Estimates from a network trained on simulations for real and hypothetical materials (not simulated directly)

compound, symmetry, case, theory, surface energy σ [J/m^2]
Mn7OsLa8O32, "P1, No. 1", (-111) face, ML-r2SCAN meta-GGA, 0.65